Output of a DFT surrogate for materials that may not exist.

ML-r2SCAN with HSE06 band edges run on La2Sb in contact with AlGaN2(0001) (remark: this method failed a lab check) finished: electron barrier = 0.60 eV
ML-r2SCAN with HSE06 band edges run on MgPd in contact with SiGe(110) (remark: this method failed a lab check) finished: electron barrier = 0.70 eV